triclinic Be$_{35}$NbO$_{36}$ (P1) by ML-r2SCAN shifted to the HSE06 gap -> direct absorption at 589 nm 0.0 per μm
triclinic C$_{36}$H$_{20}$N$_{10}$O$_{10}$Sn$_{2}$ (P-1) by ML-r2SCAN+rVV10 shifted to the HSE06 gap -> direct absorption at 589 nm 0.0 per μm
monoclinic Ca$_{2}$MgTiO$_{6}$ (P2$_{1}$/c) by ML-r2SCAN shifted to the HSE06 gap -> direct absorption at 589 nm 0.0 per μm
rhombohedral GdH$_{2}$I (R-3m) by ML-r2SCAN+rVV10 shifted to the HSE06 gap -> direct absorption at 589 nm 0.0 per μm
monoclinic Ti$_{2}$CoIrAs$_{2}$ (Pm) by ML-r2SCAN shifted to the HSE06 gap -> direct absorption at 589 nm 0.6 per μm
monoclinic MgSnO$_{2}$(OH)$_{2}$ (C2/m) by ML-r2SCAN shifted to the HSE06 gap -> direct absorption at 589 nm 0.0 per μm
Mn8H8Cl2N2 (P21/c) by ML-r2SCAN+rVV10 shifted to the HSE06 gap -> direct absorption at 589 nm 0.0 per μm
monoclinic Na$_{2}$Bi$_{2}$GeO$_{6}$ (C2/m) by ML-r2SCAN shifted to the HSE06 gap -> direct absorption at 589 nm 0.0 per μm
rhombohedral K$_{2}$FeSn$_{3}$O$_{8}$ (R3m) by ML-r2SCAN+U shifted to the HSE06 gap -> direct absorption at 589 nm 0.1 per μm
ZrNI (R-3m) by ML-r2SCAN shifted to the HSE06 gap+SOC -> direct absorption at 589 nm 0.3 per μm
monoclinic KNaHgBr$_{4}$ (P2$_{1}$/m) by ML-r2SCAN+U+rVV10 shifted to the HSE06 gap -> direct absorption at 589 nm 0.0 per μm
VCl3·6H2O (P21/c) by ML-r2SCAN+U shifted to the HSE06 gap -> direct absorption at 589 nm 0.0 per μm
rhombohedral YTiO$_{3}$ (R-3) by ML-r2SCAN+U shifted to the HSE06 gap -> direct absorption at 589 nm 0.0 per μm
monoclinic PbPaF$_{7}$ (P2$_{1}$/m) by ML-r2SCAN shifted to the HSE06 gap -> direct absorption at 589 nm 0.0 per μm
orthorhombic Co$_{2}$(SbO$_{4}$)(OH) (C222$_{1}$) by ML-r2SCAN+U shifted to the HSE06 gap -> direct absorption at 589 nm 0.0 per μm
monoclinic MnCrCl$_{6}$ (C2) by ML-r2SCAN+U+rVV10 shifted to the HSE06 gap -> direct absorption at 589 nm 0.8 per μm
monoclinic Rb$_{2}$PdF$_{2}$Cl$_{2}$ (Cc) by ML-r2SCAN+rVV10 shifted to the HSE06 gap -> direct absorption at 589 nm 0.0 per μm
triclinic C$_{9}$H$_{13}$BrNO$_{2}$P (P-1) by ML-r2SCAN+rVV10 shifted to the HSE06 gap -> direct absorption at 589 nm 0.0 per μm
triclinic Tl$_{2}$Te$_{5}$O$_{13}$ (P-1) by ML-r2SCAN+rVV10 shifted to the HSE06 gap -> direct absorption at 589 nm 0.0 per μm
Ga2AuBr8 (C2/m) by ML-r2SCAN+U+rVV10 shifted to the HSE06 gap -> direct absorption at 589 nm 5.4 per μm
cubic K$_{2}$Po (Fm-3m) by ML-r2SCAN+rVV10 shifted to the HSE06 gap -> direct absorption at 589 nm 0.1 per μm
rhombohedral DyTm$_{3}$O$_{6}$ (R3) by ML-r2SCAN shifted to the HSE06 gap -> direct absorption at 589 nm 0.0 per μm
Sr4Mg7Zn3Te4S10 (Pnma) by ML-r2SCAN+rVV10 shifted to the HSE06 gap -> direct absorption at 589 nm 0.0 per μm
rhombohedral TlLuO$_{2}$ (R-3m) by ML-r2SCAN+rVV10 shifted to the HSE06 gap -> direct absorption at 589 nm 0.0 per μm